# Surrogate-model predictions (not simulated directly)

| Compound | Space group | Theory | Estimated VBM–CBM gap [eV] |
|---|---|---|---|
| monoclinic Ba$_{2}$P$_{7}$Br | P2$_{1}$/m | ML-DD-r²SCANH with spin-orbit coupling | 2.6 |
| orthorhombic trilead tetraoxide | Pbam | ML-HSE06 hybrid DFT | 1.9 |